Estimates, from a fitted model

Columns: ML-estimated bulk modulus K [GPa]; ML-estimated coefficient of thermal conductivity [W/(m K)]; ML-estimated polycrystalline Young's modulus [GPa]
ScCl6Au3C6N6O3 11.5 1.59 13.5
DyRhAs 124 6.6 143
AsVCr2O8 [P42/mnm] 135 5.4 212
TiPt0.6Co0.4 183 12.9 134
BaGd0.6Yb0.4Co4O7 113 2.65 117
BaRuF6 43.2 1.43 56
CsCl3 8.9 0.55 11.1
Ca0.606Sr0.404Sn1.01Mn0.01Si0.98O5 116 2.58 141